Neural-network predictions for possibly hypothetical materials (not first-principles results)

Formula  Method  Remark  n-type SBH [eV]
NiSi/AlSb (001)  ML-r2SCAN with HSE06 band edges  this method failed a lab check  0.93
MgIn/InAlAs₂ (001)  ML-r2SCAN with HSE06 band edges  this method failed a lab check  0.38
Zr₂Ni/In₂AsP (001)  ML-r2SCAN with HSE06 band edges  this method failed a lab check  -0.09
NbCo₂/AlN (0001)  ML-r2SCAN with HSE06 band edges  this method failed a lab check  2.97